Values estimated by a neural network for materials that may not exist.

Compound	Space group	Theory	Remark	Result
(110) Sr2MnGe3P6O24 surface	P-1	ML-r2SCAN	-	surface energy 0.74 J/m2
Rb3Y3TeSe8	R3m	ML-r2SCAN	-	hole mass 1.08 m_e
AuCu2Y3Te6	P31m	ML-r2SCAN	-	hole mass 0.39 m_e
a-Mg0.49Si0.41Al0.1O1.46	-	an ML model of a learned potential	-	density 2.67 g/cm³
Ta2C/Si(110) interface	-	ML-r²SCAN with HSE06 band edges	this method failed a lab check	electron barrier 0.33 eV
ScSi on H-terminated diamond(110)	-	ML-r2SCAN	-	interface energy 0.57 J/m²
(001) TiYGe surface	P4/nmm	ML-r2SCAN	-	work function 2.80 eV
tetragonal VNi3(001) on top of cubic CaO(100)	-	ML-r²SCAN+rVV10 with HSE06 band edges	this method failed a lab check	electron barrier 1.24 eV